Values estimated by a neural network for materials that may not exist:

amorphous 83PbO·17HfO$_{2}$ / ML-r2SCAN with HSE06's shift (remark: a learned potential made the glass; this method failed a lab check) / estimated Tauc gap: 2.73 eV
amorphous Mg$_{23}$Te$_{13}$Se$_{64}$ / ML-r2SCAN with HSE06's shift (remark: a learned potential made the glass; this method failed a lab check) / estimated Tauc gap: 1.49 eV
amorphous 40.2Ta$_{2}$O$_{5}$-17.9Bi$_{2}$O$_{3}$-29.1TiO$_{2}$-12.8Al$_{2}$O$_{3}$ (mol%) / ML-r2SCAN with HSE06's shift (remark: a learned potential made the glass; this method failed a lab check) / estimated Tauc gap: 4.21 eV
amorphous Ge10Si11Se63Te16 / ML-r2SCAN with HSE06's shift (remark: a learned potential made the glass; this method failed a lab check) / estimated Tauc gap: 1.34 eV
amorphous La$_{38}$Sb$_{25}$P$_{37}$ / ML-r2SCAN with HSE06's shift (remark: a learned potential made the glass; this method failed a lab check) / estimated Tauc gap: 1.55 eV
amorphous 71.8HfO$_{2}$-25.6WO$_{3}$-2.6La$_{2}$O$_{3}$ (mol%) / ML-r2SCAN with HSE06's shift (remark: a learned potential made the glass; this method failed a lab check) / estimated Tauc gap: 4.19 eV
amorphous 69.3HfO$_{2}$-16.3La$_{2}$O$_{3}$-14.4Al$_{2}$O$_{3}$ (mol%) / ML-r2SCAN with HSE06's shift (remark: a learned potential made the glass; this method failed a lab check) / estimated Tauc gap: 5.61 eV
amorphous Si62Ta22Co16 oxynitride with 50% N / ML-r2SCAN with HSE06's shift (remark: a learned potential made the glass; this method failed a lab check) / estimated Tauc gap: 3.57 eV
amorphous Al66Lu26Ta8 oxide / ML-r2SCAN with HSE06's shift (remark: a learned potential made the glass; this method failed a lab check) / estimated Tauc gap: 5.36 eV
amorphous Ge$_{34}$Sb$_{7}$Te$_{59}$ / ML-r2SCAN with HSE06's shift (remark: a learned potential made the glass; this method failed a lab check) / estimated Tauc gap: 0.43 eV
amorphous 85TiO$_{2}$·15SiO$_{2}$ / ML-r2SCAN with HSE06's shift (remark: a learned potential made the glass; this method failed a lab check) / estimated Tauc gap: 4.10 eV
amorphous Si$_{0.58}$La$_{0.29}$Ta$_{0.13}$O$_{1.62}$N$_{0.2}$ / ML-r2SCAN with HSE06's shift (remark: a learned potential made the glass; this method failed a lab check) / estimated Tauc gap: 4.86 eV
amorphous 82TiO$_{2}$·18ZrO$_{2}$ / ML-r2SCAN with HSE06's shift (remark: a learned potential made the glass; this method failed a lab check) / estimated Tauc gap: 4.05 eV
amorphous Zn$_{68}$Si$_{32}$ / ML-r2SCAN with HSE06's shift (remark: a learned potential made the glass; this method failed a lab check) / estimated Tauc gap: 1.73 eV
amorphous 69.5HfO$_{2}$-22Al$_{2}$O$_{3}$-8.5SiO$_{2}$ (mol%) / ML-r2SCAN with HSE06's shift (remark: a learned potential made the glass; this method failed a lab check) / estimated Tauc gap: 5.72 eV
amorphous 24.2Al$_{2}$O$_{3}$-38.5MgO-18.6TiO$_{2}$-18.6SiO$_{2}$ (mol%) / ML-r2SCAN with HSE06's shift (remark: a learned potential made the glass; this method failed a lab check) / estimated Tauc gap: 4.58 eV